| formula | space group | system | method | remark | result |
|---|---|---|---|---|---|
| Cu2CoSiTe4 | I-42m | - | ML-DFT (r2SCAN) | - | elastic shear modulus 26.7 GPa |
| (001)-oriented monoclinic Ba$_2$YLuGa$_2$O$_8$ surface | P2$_1$ | - | ML-DFT (r2SCAN) | - | specific surface energy 1.11 J m-2 |
| Ti5Sn | Cmmm | (111) surface | an ML model of the study of adsorption in HSE06 (starting from r2SCAN+rVV10's structures) | - | adsorption energy E$_{ads}$ of H at the HSE06 level -1.32 eV |
| orthorhombic BaMg$_2$S$_3$ | Immm | - | ML-DFT (r2SCAN) | without LO-TO splitting | highest-frequency Γ mode without LO–TO splitting 357 cm⁻¹ |
| AlGaCuTc | P-3m1 | - | ML-DFT (r2SCAN) | - | room-temperature resistivity 26.0 uOhm cm |
| P4/nmm SnO(001) on F-43m InSb(111)A | - | - | ML-r2SCAN+rVV10 | this method failed a lab check | work of separation per unit area 0.37 J m-2 |
| NdZnSi2 | Cmcm | neutral Zn vacancy, Zn-rich | ML-DFT (r2SCAN) | - | formation energy 0.51 eV |
| ScRh2Pt4AuAl4 | I4/mmm | - | ML-DFT (r2SCAN) | - | ΔH$_f$ -1.04 eV per atom |
| (101)-oriented tetragonal K$_4$CuZn$_3$F$_{12}$ surface | I4/mmm | from the bulk band edges | ML-hybrid DFT (HSE06) | - | VBM depth below vacuum 6.96 eV |
| Al(001) deposited on LaScO$_3$(001) | - | - | ML-r2SCAN+rVV10 | this method failed a lab check | interface separation energy 1.40 J m-2 |
| In$_{0.625}$Ga$_{0.375}$As$_{0.0625}$P$_{0.9375}$/Al$_{0.25}$Ga$_{0.75}$As$_{0.625}$Sb$_{0.375}$ heterostructure (substrate: GaAs(001)) | - | - | ML-HSE06+SOC | this method failed a lab check | conduction band offset ΔE$_c$ (positive if lower in In$_{0.625}$Ga$_{0.375}$As$_{0.0625}$P$_{0.9375}$) 0.31 eV |
| a-Mg$_{0.57}$Al$_{0.43}$O$_{0.96}$N$_{0.17}$ | - | - | ML-r2SCAN+rVV10 | a learned potential made the glass | E$_{form}$ -2.72 eV per atom |
| orthorhombic TaPdNi$_2$ | Amm2 | neutral vacancy on the nickel sublattice, Ni-rich | ML-DFT (r2SCAN) | - | formation energy 1.60 eV |
| tetragonal ordered ZnSe$_{0.5}$S$_{0.5}$ | P-4m2 | - | ML-DFT (r2SCAN) | - | optical permittivity ε$_{opt}$ 5.92 |
| amorphous Ge32As19Se49 | - | - | ML-DFT (r2SCAN) | a learned potential made the glass | static relative permittivity ε$_r$ 12.8 |
| (100)-oriented monoclinic Gd$_4$Si$_3$S$_{12}$ surface | P2$_1$/c | - | ML-r2SCAN+rVV10 | - | specific surface energy 0.56 J m-2 |